Learned estimates of DFT results for known or invented materials:

Within ML-r²SCAN+rVV10, Ca4Se3S (space group Fmm2) is found to have a hole mass of 0.8 m_e. Within ML-r²SCAN+rVV10, AsON3F2 (space group P-1) is found to have a hole mass of 7 m_e.